ML estimates for possibly hypothetical materials

ML-r²SCAN+rVV10 with HSE06 band edges predicts that α-W (100) on top of orthorhombic BeSiN2 (010) (remark: this method failed a lab check) has an n-SBH of 3.20 eV.
ML-r²SCAN+rVV10 with HSE06 band edges predicts that cubic ScS (100) on top of cubic CaS (100) (remark: this method failed a lab check) has an n-SBH of 0.39 eV.
ML-r²SCAN+rVV10 with HSE06 band edges gives P6/mmm LaCu2(10-11) on I-42d ZnGeP2(101) (remark: this method failed a lab check) an n-SBH of 0.92 eV.
ML-r²SCAN+rVV10 with HSE06 band edges gives P-31m Ta2N(0001) on P3121 Te(10-10) (remark: this method failed a lab check) an n-SBH of 0.32 eV.
ML-r²SCAN+rVV10 with HSE06 band edges predicts that trigonal Ag2F (10-10) on top of rhombohedral GaBO3 (10-11) (remark: this method failed a lab check) has an n-SBH of 2.91 eV.
ML-r²SCAN+rVV10 with HSE06 band edges predicts that monoclinic TaTe2 (20-1) on top of trigonal SrMg2As2 (0001), lattice match 4 (remark: this method failed a lab check) has an n-SBH of 1.74 eV.
ML-r²SCAN+rVV10 with HSE06 band edges predicts that tetragonal Ta2Se (001) on top of tetragonal MgF2 (110), lattice match 3 (remark: this method failed a lab check) has an n-SBH of 2.12 eV.
ML-r²SCAN+rVV10 with HSE06 band edges gives Pm-3m RuAl(100) on Pca21 Bi2MoO6(110) (remark: this method failed a lab check) an n-SBH of 0.37 eV.
ML-r²SCAN+rVV10 with HSE06 band edges gives L21 Co2FeGa (110) on top of cubic Rb2O (110) (remark: this method failed a lab check) an n-SBH of 0.89 eV.
ML-r²SCAN+rVV10 with HSE06 band edges predicts that Fd-3m ZrMo2(111) on P3121 GeO2(10-10) (remark: this method failed a lab check) has an n-SBH of 0.66 eV.
ML-r²SCAN+rVV10 with HSE06 band edges predicts that cubic Laves phase ScNi2 (100) on top of cubic La2O3 (110) (remark: this method failed a lab check) has an n-SBH of 0.91 eV.
ML-r²SCAN+rVV10 with HSE06 band edges predicts that Im-3m Nb(111) on Pnnm FeAs2(010) (remark: this method failed a lab check) has an n-SBH of 0.41 eV.
ML-r²SCAN+rVV10 with HSE06 band edges gives β-Ta2N (0001) on top of tetragonal CdSnAs2 (110) (remark: this method failed a lab check) an n-SBH of -0.41 eV.
ML-r²SCAN+rVV10 with HSE06 band edges predicts that face-centered cubic Ag (111) on top of β-Mg2V2O7 (001) (remark: this method failed a lab check) has an n-SBH of 0.43 eV.
ML-r²SCAN+rVV10 with HSE06 band edges predicts that monoclinic Pt6Si5 (001) on top of tetragonal CaMoO4 (001) (remark: this method failed a lab check) has an n-SBH of 0.51 eV.
ML-r²SCAN+rVV10 with HSE06 band edges predicts that cubic LaS (100) on top of orthorhombic Ag5SbS4 (110) (remark: this method failed a lab check) has an n-SBH of 0.03 eV.